Task: estimate the ML-r2SCAN meta-GGA result for UNp$_{3}$Cs$_{2}$S$_{10}$ (space group #123).
Answer: modulus of rigidity 23.4 GPa

Task: estimate the ML-r2SCAN+rVV10 result for the Sn$_{2}$Au$_{2}$Rb(110) surface (space group #139).
Answer: work function 3.48 eV

Task: estimate the ML-r2SCAN+rVV10 result for Sr$_{2}$Sb$_{2}$Te (space group #139).
Answer: estimated band gap 0.00 eV

Task: estimate the ML-HSE06 hybrid DFT result for an I vacancy defect (Vac$_{\mathrm{I}}$) in BaISF (space group #129) (remark: further charges may be stable).
Answer: (0/-1) acceptor level above the valence band 2.14 eV